Properties predicted by machine learning for possibly hypothetical materials:

| compound | space group | system | theory | remark | result |
|---|---|---|---|---|---|
| Nb5Au3 | I4/mcm | (101) surface | ML-DFT-r2SCAN | - | surface energy 2.0 J/m2 |
| Rh(100)/monolayer ZrS2 junction | - | - | ML-r²SCAN+rVV10 with HSE06 band edges | this method failed a lab check | electron barrier 0.7 eV |
| K2Ba6Nb2Al2O15 | Cmcm | neutral missing O atom (V_O), in the oxygen-rich limit | ML-DFT-r2SCAN | - | formation energy 5.9 eV |
| TmIn3(100) [Pm-3m]/La2Sn2O7(100) [Fd-3m] interface | - | - | ML-r²SCAN+rVV10 with HSE06 band edges | this method failed a lab check; 4f levels left out | electron barrier 0.4 eV |